All values below are estimates from a machine-learned model of what the named method would give, not calculations or measurements. Some random noise has been added.

In surrogate HSE06, the pair binding energy for neutral pair from neutral constituents (> 0 is attractive) associated with the Te–F complex (Te<sub>O</sub>–F<sub>i</sub>) in θ-aluminum(III) oxide (C2/m) is about -0.1 eV.
At the surrogate r²SCAN+rVV10 level, the relaxed separation work for the chromium (110)/B-type pentoxide-type tantalum pentoxide (111) junction incorporating an amount of chlorine equivalent to 1/2 ML (remark: this method failed a lab check: a work of adhesion's change between two substrates) is 0.48 J/m².
Method: surrogate r²SCAN; property: segregation energy per dopant atom; structure: the gadolinium disilicide (ThSi2 type)/silicon (001) heterointerface hosting beryllium occupying one Si site (remark: an idealized interface); value: -1.7 eV.
Q: What is the surrogate r²SCAN relaxed work of separation (cost per unit area of detaching the film, with the impurity on the more favourable face) for silver (111) in contact with α-MoB-type tungsten monoboride (112) across an interface containing titanium at 0.75 monolayer coverage (remark: not checked against measurements)? A: about 2.4 J/m².
In the case of a molybdenum–titanium defect pair (Mo_Zn–Tiᵢ) in B4 ZnO, the binding energy of the complex (neutral pair from neutral constituents, energy released on pairing) from surrogate HSE06 is 0.63 eV.
